These calculated values have been blurred a little, so none is exact

With approximate HSE06, we obtain for the Al_Hf-Si_Hf pair in monoclinic HfO2 (P21/c) (remark: some electrons of Al_Hf–Si_Hf(-3) may be the host's own; some electrons of Si_Hf(-2) may be the host's own) a binding energy of the -3 complex of 0.23 eV.
With approximate HSE06, we obtain for the V_Si defect immediately neighbouring Ge on the Si sublattice in beta-Si3N4 (P63/m) (remark: Ge_Si–v_Si(-4) may not be converged; Ge_Si–v_Si can rearrange into a lower defect; v_Si(-4) may not be converged; v_Si can rearrange into a lower defect) a reaction energy gain for Ge_Si(0) + v_Si(-4) → Ge_Si–v_Si(-4) of 0.11 eV.
Calculations on an extra, interstitial F atom beside Ge at a Si site in 4H-SiC (P63mc) with approximate HSE06 yield a pair binding energy (Ge_Si(0) + F_i(+1) → Ge_Si–F_i(+1)) of 0.37 eV.
Calculations on Ge substituting for Si paired with one C atom in place of a host Si atom at nearest-neighbour distance in diamond cubic Si (Fd-3m) with approximate HSE06 yield a binding energy (positive if they attract) (between neutral defects) of -0.53 eV.
With approximate HSE06, we obtain for the B_Al-Ca_Al complex in 2H-AlN a complex binding energy with E_F at mid-gap of 0.04 eV.
With approximate HSE06, we obtain for O substituting for N paired with interstitial H in bulk hexagonal BN a binding energy of the pair in charge state +1 of 0.36 eV.
With approximate HSE06, we obtain for a C atom occupying an O site next to C substituting for Si in low quartz (SiO2) (remark: C_O–C_Si(+4) may not be converged; the host may rearrange around C_O–C_Si(+4)) a binding energy (positive if they attract) (Fermi level at the valence band's top) of 3.26 eV.
With approximate HSE06, we obtain for a complex of Y on the Ge site and interstitial H in quartz-type GeO2 (remark: Y_Ge can rearrange into a lower defect) an equilibrium binding energy at mid-gap of 1.74 eV.
With approximate HSE06, we obtain for the first-neighbour pair formed by one Mg atom in place of a host Ga atom and the Mn-on-Ga substitution in wurtzite GaN (P63mc) a charge-conserving binding energy for Mg_Ga(-1) + Mn_Ga(+2) → Mg_Ga–Mn_Ga(+1) of 1.11 eV.
Calculations on N substituting for O in the first coordination shell of the O monovacancy in Hf0.5Zr0.5O2 in hafnia's polar orthorhombic form, with Hf and Zr in alternate (001) planes with approximate HSE06 (remark: a level of N_O–v_O may be missing) yield a binding energy (positive if they attract) (between neutral defects) of 2.22 eV.
Calculations on an O atom at an interstitial site beside interstitial H in β-Ga2O3 with approximate HSE06 yield a binding energy of the pair in charge state +2 of 0.1 eV.
Calculations on the 1NN complex of a single In atom replacing Sn with the Y-on-Sn substitution in litharge-type SnO with approximate HSE06 yield a neutral binding energy of 1.51 eV.
With approximate HSE06, we obtain for a complex of Li replacing a Zn atom and a H interstitial in wurtzite ZnO (remark: Li_Zn probably holds its hole too weakly here) a stabilization energy of the pair in Li_Zn(-1) + H_i(+1) → Li_Zn–H_i(0) of 1.04 eV.
Calculations on Cl replacing a Se atom paired with a Cl atom occupying a Se site in zinc-blende ZnSe with approximate HSE06 (remark: the host may rearrange around Cl_Se–Cl_Se(0)) yield a binding energy (positive if they attract) (between neutral defects) of 0.5 eV.
With approximate HSE06, we obtain for substitutional Ca on the Y sublattice paired with substitutional Ge on the Y sublattice in cubic Y2O3 a complex binding energy for total charge 0 of 0.47 eV.
Calculations on substitutional Zn on the Cu site in the first coordination shell of a vacancy on the Cu sublattice in cuprite Cu2O with approximate HSE06 (remark: the host may rearrange around v_Cu(0)) yield a binding energy for all-neutral constituents of 3.07 eV.
With approximate HSE06, we obtain for a nearest-neighbor pair of P replacing a Se atom and Mo at a W site in bulk 2H-WSe2 an energy lowering upon pairing, Mo_W(0) + P_Se(-1) → Mo_W–P_Se(-1) of 0.21 eV.
With approximate HSE06, we obtain for Li on Be's site next to a vacancy of O in wurtzite BeO (P63mc) a reaction energy gain for Li_Be(-1) + v_O(+1) → Li_Be–v_O(0) of 0.91 eV.
Calculations on the As_C-C_i complex in diamond with approximate HSE06 yield a binding energy of the -1 complex of 5.15 eV.
With approximate HSE06, we obtain for substitutional Y on the Hf sublattice next to Y replacing a Hf atom in hafnon, HfSiO4 a binding energy in the neutral charge state of 0.34 eV.
With approximate HSE06, we obtain for a complex of a single Ga vacancy and one H atom in an interstitial position at nearest-neighbour separation in crystalline InGaZnO4, with Ga and Zn ordered in rows (remark: v_Ga can rearrange into a lower defect) a complex binding energy with E_F at the conduction band's bottom of 2.59 eV.
With approximate HSE06, we obtain for one P atom in place of a host S atom and the W_Mo substitutional defect side by side in 2H-MoS2 an equilibrium binding energy at the conduction band's bottom of -0.15 eV.
With approximate HSE06, we obtain for a vacant La site immediately neighbouring substitutional Hf on the Al site in rhombohedral LaAlO3 (R-3c) (remark: the host may rearrange around Hf_Al–v_La(0)) a neutral-state association energy of 5.69 eV.
Calculations on C at a site normally held by As next to substitutional C on the As site in cubic BAs (F-43m) with approximate HSE06 yield a binding energy (positive if they attract) (C_As(-1) + C_As(-1) + 2 h⁺ → C_As–C_As(0)) of -0.02 eV.